The numbers that follow are not calculations or measurements: all are machine-learned estimates of what the specified method would give. Some random noise has been added.

With the ML-estimated r2SCAN functional, the segregation energy (dopant energy at the best interface site minus that inside the semiconductor) for an interstitial Zn atom at the interface between Hf₅Ge₃ (Mn5Si3 type) and Ge(111) (remark: an idealized interface) works out to -1.37 eV.
In ML-estimated r2SCAN, the interfacial segregation energy (energy at the preferred interface site, taking the semiconductor interior as zero) associated with the Ag_i defect sitting between the Pt₂Ga₃ (relaxed from COD 7221119) film and the Ge(001) surface (remark: an idealized interface) is -2.20 eV.
Evaluating the segregation energy (energy change on moving the dopant from inside the semiconductor to its most stable interface site) for the Cr/Ge(111) interface with P at a site normally held by Ge (remark: an idealized interface) with ML-estimated r2SCAN gives -1.9 eV.
We consider the AuGa/Ge(110) heterointerface hosting Zn at a site normally held by Ge (remark: an idealized interface), for which the ML-estimated r2SCAN bulk-to-interface segregation energy is -0.36 eV.
In ML-estimated r2SCAN, the best-site segregation energy (interface minus semiconductor interior) associated with C on the Si sublattice sitting between the Zr₀.₇La₀.₃O₁.₈₅ film and the Si(001) surface (remark: an idealized interface; a learned potential made the glass) is -1.7 eV.
In this work, the segregation energy (energy change on moving the dopant from inside the semiconductor to its most stable interface site) for one Al atom in place of a host Si atom where NbNi₃ meets Si(111) (remark: an idealized interface) at the ML-estimated r2SCAN level is -1.2 eV.
The ML-estimated r2SCAN value of the interface segregation energy (lowest-energy interface site minus semiconductor bulk site) for the Ga_Si substitutional defect at the plane of contact between La₂Ni₃ and Si(001) (remark: an idealized interface) is about -0.8 eV.
We report the ML-estimated r2SCAN interfacial dopant segregation energy for one Li atom in an interstitial position at the interface of Si(110) with an overlayer of Zr₃Cu₄Si₂ (remark: an idealized interface) as about -1.2 eV.
The ML-estimated r2SCAN result for the interface segregation energy (referenced to the dopant inside the semiconductor, negative if the best interface site attracts it) of an interstitial Cl atom at the interface of Si(110) with an overlayer of TaGe₂ (remark: an idealized interface) is -3.08 eV.
ML-estimated r2SCAN predicts the interface segregation energy for one Co atom in an interstitial position at the interface that Si(111) forms with Rh₂Si (remark: an idealized interface) to be -2.74 eV.
ML-estimated r2SCAN | an interstitial Ru atom at the boundary between Ge(110) and a film of Tl (remark: an idealized interface) | segregation energy per dopant atom | about -1.2 eV
If ML-estimated r2SCAN is used for a single Ga atom replacing Si at the Si(110) face beneath a layer of PdCu₃ (relaxed from COD 5910109) (remark: an idealized interface), the resulting interface segregation energy (lowest-energy interface site minus semiconductor bulk site) is about -0.6 eV.
The ML-estimated r2SCAN result for the interface segregation energy of an interface between Rh and Ge(001) containing the Li interstitial (remark: an idealized interface) is about -1.1 eV.
The segregation energy obtained with ML-estimated r2SCAN for a single Fe interstitial at the Ge(001) face beneath a layer of ErSi (remark: an idealized interface) is about -2.12 eV.
ML-estimated r2SCAN | the TaAl₃ (relaxed from COD 4312726)/Si(001) heterointerface hosting one Al atom in an interstitial position (remark: an idealized interface) | best-site segregation energy (interface minus semiconductor interior) | -1.4 eV
The interfacial segregation energy for the Cl interstitial at the ScGe/SiGe(110) interface (remark: an idealized interface), according to ML-estimated r2SCAN, is -1.66 eV.
For the interface segregation energy (referenced to the dopant inside the semiconductor, negative if the best interface site attracts it) for substitutional Ga at the interface between WNi₄ and Si(111) (remark: an idealized interface), the ML-estimated r2SCAN value is about -1.0 eV.
